Rough figures, taken from calculations and perturbed at random

The Mg_Hf-Ta_Hf associate in HfO2 (hafnium dioxide) in Pca2_1 was studied in approximate HSE06 (remark: some electrons of Mg_Hf–Ta_Hf(-7) may be the host's own; Mg_Hf–Ta_Hf(-7) may not be converged; some electrons of Ta_Hf(-5) may be the host's own; Ta_Hf(-5) may not be converged), where its binding energy (Mg_Hf′′ + Ta_Hf′′′′′ ⇌ (Mg_Hf–Ta_Hf)′′′′′′′, isolated defects minus complex) equals -1.47 eV.